ML-GGA-PBEsol predicts that Ti3Be2B8C6 (space group Pc, monoclinic) has a room-temperature resistivity of 21.5 μΩ·cm.
ML-r²SCAN gives Y2HfN3 (space group Immm, orthorhombic) a room-temperature resistivity of 15.7 μΩ·cm.
ML-r²SCAN gives NbMg (space group Cmcm, orthorhombic) a room-temperature resistivity of 23.8 μΩ·cm.
ML-r²SCAN predicts that ZnGa2Cu2H3Pd5 (space group P-3m1, trigonal) has a room-temperature resistivity of 11.1 μΩ·cm.
ML-r²SCAN predicts that Hf3ScTeAs3 (space group Pmmm, orthorhombic) has a room-temperature resistivity of 35.5 μΩ·cm.
ML-r²SCAN gives BaIn2 (space group P63/mmc) a room-temperature resistivity of 48 μΩ·cm.
ML-r²SCAN gives Ti9C2N4 (space group P-3c1, trigonal) a room-temperature resistivity of 57 μΩ·cm.
ML-r²SCAN gives SmRu3B2 (space group P6/mmm, hexagonal) a room-temperature resistivity of 36.0 μΩ·cm.
ML-r²SCAN gives Sc2Rh5AlB2 (space group P4/mbm) a room-temperature resistivity of 22.6 μΩ·cm.
ML-r²SCAN gives CaCu5-type SrPt5 a room-temperature resistivity of 17.0 μΩ·cm.
ML-GGA-PBEsol gives Mg11Zr7Al3Ni7Pt7 (space group P4/nmm) a room-temperature resistivity of 40.8 μΩ·cm.
ML-PBEsol with spin–orbit coupling predicts that CaAuIn (space group P6_3mc, hexagonal) has a room-temperature resistivity of 25.3 μΩ·cm.
ML-r²SCAN gives V6MnFe (space group P4/mmm, tetragonal) a room-temperature resistivity of 15.6 μΩ·cm.
ML-PBEsol with spin–orbit coupling predicts that Zr3Nb6Fe2Au2 (space group I4/mmm, tetragonal) has a room-temperature resistivity of 55 μΩ·cm.
ML-r²SCAN predicts that NbIr2Pt (space group P4/mmm, tetragonal) has a room-temperature resistivity of 15.5 μΩ·cm.
ML-r²SCAN gives HoMn23Nb14Ir7 (space group P-3m1, trigonal) a room-temperature resistivity of 152 μΩ·cm.
ML-r²SCAN gives Ta3Al3Ge9Mo6C2 (space group Immm, orthorhombic) a room-temperature resistivity of 72 μΩ·cm.
ML-r²SCAN gives HfGe2 (space group I41/amd) a room-temperature resistivity of 20.6 μΩ·cm.
ML-PBEsol with spin–orbit coupling gives Hf3Pt4Ge2 (space group I4_1/amd, tetragonal) a room-temperature resistivity of 68 μΩ·cm.
ML-r²SCAN predicts that Ni3Zn (space group Pm-3m) has a room-temperature resistivity of 6.0 μΩ·cm.
ML-r²SCAN gives Y5Al3 (space group P6_3/mcm, hexagonal) a room-temperature resistivity of 231 μΩ·cm.
ML-r²SCAN predicts that Hf3Zr6Mn2FeSi6 (space group P-3m1) has a room-temperature resistivity of 108 μΩ·cm.
ML-GGA-PBEsol gives Y3Hf3TaN8 (space group R-3m) a room-temperature resistivity of 19.5 μΩ·cm.
ML-r²SCAN gives LiPd4 (space group I4/mmm, tetragonal) a room-temperature resistivity of 10.8 μΩ·cm.
ML-GGA-PBEsol gives Sr2Nb3CrAsO9 (space group P3m1, trigonal) a room-temperature resistivity of 65 μΩ·cm.
ML-r²SCAN predicts that Cu2Se3 (space group P6_3/mmc, hexagonal) has a room-temperature resistivity of 67 μΩ·cm.
ML-r²SCAN predicts that CaIr2 (space group Fd-3m) has a room-temperature resistivity of 102 μΩ·cm.
ML-PBEsol with spin–orbit coupling predicts that SiYSn2 (space group Cmcm, orthorhombic) has a room-temperature resistivity of 26.3 μΩ·cm.
ML-r²SCAN gives CaBe13 (space group Fm-3c, cubic) a room-temperature resistivity of 15.3 μΩ·cm.
ML-r²SCAN predicts that Hf3Be3SiB2 (space group P-62m, hexagonal) has a room-temperature resistivity of 21.8 μΩ·cm.
ML-GGA-PBEsol gives GaGe3 (space group I-42d, tetragonal) a room-temperature resistivity of 27.7 μΩ·cm.
ML-r²SCAN predicts that La2CdSi2C3 (space group I-4m2, tetragonal) has a room-temperature resistivity of 45.3 μΩ·cm.